Task: estimate the ML-DFT-r2SCAN result for the (112) surface of VMo3 (Imma).
Answer: surface energy 3.16 J/m2

Q: What does ML-r2SCAN+rVV10 give for Na3Cs2Br5 (C2/m)?
A: The conduction-band effective mass is 0.36 m0.

Q: What does ML-DFT-r2SCAN give for Cu and Bi on each other's sites in Cu2Bi (P4/nmm) (charge: 0)?
A: The site-exchange energy for two neighboring atoms is 1.68 eV.

Q: What does ML-r2SCAN+rVV10 with HSE06 band edges give for La2BiO2(103) [I4/mmm] on Al2O3(100) [C2/m] (remark: this method failed a lab check)?
A: The electron Schottky barrier is 2.14 eV.